# Learned estimates of DFT results (not first-principles results)

When amorphous Ge4Ga78S18 is calculated with ML-r2SCAN+rVV10 (remark: a learned potential made the glass), the density is 5.01 g/cm³.